CoPd5Pt6 (space group Immm) by ML-r²SCAN -> shear modulus of elasticity 73 GPa
ZnO/In0.0625Al0.0625Ga0.875N on GaN(10−10) by ML-HSE06 + spin-orbit coupling (remark: this method failed a lab check) -> valence band offset Ev(ZnO) − Ev(In0.0625Al0.0625Ga0.875N) 0.04 eV
tetragonal Sn2HgGePb2Br12 (space group P42nm, No. 102) by ML-r²SCAN+rVV10 -> K0 17.6 GPa
tetragonal zinc diphosphide (space group P43212, No. 96), point defect Se_P by ML-HSE06 (remark: further charges may be stable) -> E(+/0) - E_VBM 1.66 eV